Estimates, from a fitted model

Columns: ML-estimated elastic stiffness constant C44 [gigapascals]; ML-estimated formation enthalpy [eV/atom]; ML-estimated bulk modulus [GPa]; ML-estimated modulus of rigidity [GPa]; ML-estimated volume per atom [Å³]
Er4.1CoMg0.9 is 28.0 -0.20 57 26.7 25.5
LuCo2B2C is 60 -0.49 211 82 10.46
KCsF2 [Fm-3m] is 9.3 -2.9 28.3 13.3 22.6
Cr0.52W0.48 is 119 0.05 250 140 13.69
H0.1884Li1.6956Ni0.0384O is 43.7 -1.9 59 45.9 8.64
Zr3S25W6Sn is 14.7 -0.75 24.1 14.0 26.2
ScAsF6 is 10.2 -3.0 12.9 11.1 15.84
Mn3.02Pb0.98 is 41.9 0.06 58 36.2 16.85